Machine-learning estimates, not calculations

a film of Cmcm TiSi$_2$(021) on Fm$\bar{3}$m Co(110) was studied in ML-estimated r2SCAN+rVV10, where its ideal work of separation (W$_{sep}$) equals 4.18 J m⁻².

a film of P6$_3$/mmc Hf$_2$S(10$\bar{1}$2) on Cmcm V$_2$B$_3$(010) was studied in ML-estimated r2SCAN+rVV10, where its ideal work of separation (W$_{sep}$) equals 3.86 J m⁻².

a film of Fd$\bar{3}$m LaRu$_2$(111) on Fm$\bar{3}$m K$_2$O(111) was studied in ML-estimated r2SCAN+rVV10 (remark: this method failed a lab check: work of separation), where its ideal work of separation (W$_{sep}$) equals 1.11 J m⁻².

Within ML-estimated r2SCAN+rVV10, P63/mcm Sc5Si3(0001) on P-3m1 Ag2BaS2(0001) (remark: this method failed a lab check: work of separation) is found to have an ideal work of separation (W$_{sep}$) of 2.71 J m⁻².

a film of Pnma LaGaO$_3$(110) on P4$_2$/mnm ZnF$_2$(101) was studied in ML-estimated r2SCAN+rVV10, where its ideal work of separation (W$_{sep}$) equals 1.35 J m⁻².

Pnma Cr3C2(100) on P6/mmm NbB2(0001) was studied in ML-estimated r2SCAN+rVV10, where its ideal work of separation (W$_{sep}$) equals 5.36 J m⁻².

Within ML-estimated r2SCAN+rVV10, the interface between Pt$_3$Sn(111) and Ta-ended TaB$_2$(0001) (remark: this method has passed no lab check, and failed one on pairs that react) is found to have a separation work of 4.72 J m⁻².

Within ML-estimated r2SCAN+rVV10, a film of Fd$\bar{3}$m YPt$_2$(111) on C2/c Nb$_2$O$_5$(100) (remark: this method failed a lab check: work of separation) is found to have an ideal work of separation (W$_{sep}$) of 2.19 J m⁻².

Within ML-estimated r2SCAN+rVV10, a film of I4/mcm Fe$_2$B(101) on Fm$\bar{3}$m PbS(100) (remark: this method failed a lab check: work of separation) is found to have an ideal work of separation (W$_{sep}$) of 1.43 J m⁻².

a film of Fm$\bar{3}$m ScS(100) on Fm$\bar{3}$m ScSb(100) was studied in ML-estimated r2SCAN+rVV10, where its ideal work of separation (W$_{sep}$) equals 0.62 J m⁻².

Within ML-estimated r2SCAN+rVV10, a film of Pm$\bar{3}$m RuAl(110) on I$\bar{4}$2d CuInS$_2$(101) (remark: this method failed a lab check: work of separation) is found to have an ideal work of separation (W$_{sep}$) of 1.95 J m⁻².

a film of Pnma ZrPtGe(001) on P6$_3$/mmc Zn(0001) was studied in ML-estimated r2SCAN+rVV10, where its ideal work of separation (W$_{sep}$) equals 2.24 J m⁻².